Estimates for ideal, clean interfaces

Pm-3m TiRu(100) on I4/mmm Pt2Si(112) | ML-r2SCAN+rVV10 | work of separation 4.08 J/m²
CaZnF4(001) with a cesium tellurium bromide (100) overlayer | ML-r2SCAN+rVV10 | work of separation 0.23 J/m²
nickel disilicide (111) with a LaCu2(0001) overlayer | ML-r2SCAN+rVV10 | work of separation 2.89 J/m²
V3B4(001) with a thorium mononitride (110) overlayer | ML-r2SCAN+rVV10 | work of separation 2.93 J/m²
R-3 Ba2BiSbO6(10-11) on 6H SiC(0001)B | ML-r2SCAN+rVV10 | work of separation 2.38 J/m²
P-4m2 AlGaAs2(112) [zincblende (110)] on Ia-3 La2O3(110) | ML-r2SCAN+rVV10 | work of separation 1.61 J/m²
RbTmO2(10-14) with a zirconium monotelluride (10-10) overlayer | ML-r2SCAN+rVV10 (remark: this method failed a lab check: work of separation) | work of separation 0.39 J/m²
copper aluminum ditelluride (110) with a hafnium diboride (10-11) overlayer | ML-r2SCAN+rVV10 (remark: this method failed a lab check: work of separation) | work of separation 1.53 J/m²
actinium dihydride (111) with a lanthanum dihydride (111) overlayer | ML-r2SCAN+rVV10 | work of separation 1.57 J/m²
RuGa2(111) with a diplatinum silicide (100) overlayer | ML-r2SCAN+rVV10 (remark: this method failed a lab check: work of separation) | work of separation 2.91 J/m²
YMg(110) with a silver(111) overlayer | ML-r2SCAN+rVV10 | work of separation 2.2 J/m²
Pm-3m ErMg(100) on P-4m2 Si3Ge(110) [diamond structure (100)] | ML-r2SCAN+rVV10 (remark: this method failed a lab check: work of separation) | work of separation 3.46 J/m²
RbErS2(10-11) with a β-Co(100) overlayer | ML-r2SCAN+rVV10 (remark: this method failed a lab check: work of separation) | work of separation 1.05 J/m²
aluminum tantalate (010) with a magnesium antimonate (001) overlayer | ML-r2SCAN+rVV10 | work of separation 3.27 J/m²
boron phosphide (110) with a Ti3InN(100) overlayer | ML-r2SCAN+rVV10 (remark: this method failed a lab check: work of separation) | work of separation 2.77 J/m²
aluminum(100) with a rock-salt niobium nitride (100) overlayer | ML-r2SCAN+rVV10 | work of separation 1.64 J/m²
P63/mmc Tc(0001) on F-43m InP(111)A | ML-r2SCAN+rVV10 (remark: this method failed a lab check: work of separation) | work of separation 3.25 J/m²
aluminum arsenide (110) with a LaCuO2(11-20) overlayer | ML-r2SCAN+rVV10 | work of separation 1.1 J/m²
rubidium azide (001) with a TaIr3(100) overlayer | ML-r2SCAN+rVV10 (remark: this method failed a lab check: work of separation) | work of separation 1.55 J/m²
C2/m Pt3Si(110) on R-3m RbHoSe2(10-14) | ML-r2SCAN+rVV10 (remark: this method failed a lab check: work of separation) | work of separation 1.16 J/m²
LaPd3(111) with a neodymium(0001) overlayer | ML-r2SCAN+rVV10 | work of separation 2.45 J/m²
Pm-3m TmIn3(100) on Fd-3m Pd13Te3(100) | ML-r2SCAN+rVV10 | work of separation 3.28 J/m²
Rb2HgO2(101) with a hafnium disulfide (0001) overlayer | ML-r2SCAN+rVV10 | work of separation 0.24 J/m²
P63mc MoN(10-11) on Pnma BaCu2Se2(100) | ML-r2SCAN+rVV10 (remark: this method failed a lab check: work of separation) | work of separation 2.25 J/m²
F-43m CdTe(110) on Immm RbO(011) | ML-r2SCAN+rVV10 | work of separation 0.26 J/m²
CoGa(110) with a SrHg(110) overlayer | ML-r2SCAN+rVV10 | work of separation 1.93 J/m²
molybdenum phosphide (0001) with a tungsten disilicide (101) overlayer | ML-r2SCAN+rVV10 | work of separation 4.8 J/m²
lanthanum lutetium oxide (100) with a barium hexafluoronickelate(IV) (11-20) overlayer | ML-r2SCAN+rVV10 | work of separation 1.21 J/m²
I4/mmm Y2BiO2(101) on P4/nmm LaCuOS(102) | ML-r2SCAN+rVV10 (remark: this method failed a lab check: work of separation) | work of separation 0.97 J/m²
KPrS2(0001) with a MgCu2(111) overlayer | ML-r2SCAN+rVV10 (remark: this method failed a lab check: work of separation) | work of separation 0.47 J/m²
lead sulfide (100) with a PdHg(101) overlayer | ML-r2SCAN+rVV10 (remark: this method failed a lab check: work of separation) | work of separation 0.93 J/m²
V2GaC(0001) with a ThNi2(10-11) overlayer | ML-r2SCAN+rVV10 | work of separation 3.98 J/m²